{"formula": "amorphous W72Zr28 oxide", "xc": "ML-r2SCAN", "remark": "a learned potential made the glass", "static dielectric constant": 12.0}
{"formula": "Ga3KP4Zn", "sg": "R3m, no. 160", "xc": "ML-r2SCAN", "shear modulus [GPa]": 39.7}
{"formula": "single-layer PdSe2 in contact with Sn(100)", "xc": "ML-r2SCAN+rVV10", "unrelaxed work of separation [J/m²]": 0.55}
{"formula": "LuSi on ZnSe(001)", "xc": "ML-r2SCAN", "interface energy [J/m²]": -0.82}
{"formula": "Sb(0001) on Si2N2O(110) (sinoite structure)", "xc": "ML-r2SCAN+rVV10 with HSE06 band edges", "electron barrier [eV]": 4.26}
{"formula": "AsBeMgPSn", "sg": "P-3m1, no. 164", "case": "Al atom occupying a Sn lattice site (Al(Sn))", "xc": "an ML model of the study of a defect (r2SCAN, against HSE06's band edges)", "remark": "further charges may be stable", "defect's formation energy in mid-gap, under the growth that favours it [eV]": 1.03}
{"formula": "NbAs(001)/Ca2Ge(011), fit 2", "xc": "ML-r2SCAN+rVV10", "remark": "this method failed a lab check", "work of separation [J/m²]": 2.14}
{"formula": "ScNiGa2/AlP(001) Schottky junction", "xc": "ML-r2SCAN with HSE06 band edges", "remark": "this method failed a lab check", "electron barrier [eV]": 0.39}
{"formula": "HfO6Ti2", "sg": "I4_1/amd, no. 141", "xc": "ML-r2SCAN", "static permittivity": 45.5}
{"formula": "bilayer Cl2S2O", "xc": "ML-r2SCAN+rVV10", "remark": "this method failed a lab check", "work of separation [J/m²]": 0.206}
{"formula": "Zr5Si3(0001)/Ru(0001)", "xc": "ML-r2SCAN+rVV10", "remark": "this method failed a lab check", "work of separation [J/m²]": 4.43}
{"formula": "amorphous Hf0.51Zn0.49O1.51", "xc": "ML-r2SCAN+rVV10", "remark": "a learned potential made the glass", "density [g/cm³]": 7.98}
{"formula": "La2Co2SnC", "sg": "Immm", "case": "(100) surface", "xc": "ML-r2SCAN", "work function [eV]": 3.09}
{"formula": "AuInRh2Sn", "sg": "Cm, no. 8", "xc": "ML-r2SCAN", "plasma frequency [eV]": 4.85}
{"formula": "SSe2Y3", "sg": "Immm, no. 71", "xc": "ML-r2SCAN", "energy of formation [eV/atom]": -2.11}
{"formula": "NaCrS2", "sg": "C2/c", "case": "(001) surface, from the bulk band edges", "xc": "ML-r2SCAN", "ionization energy [eV]": 3.52}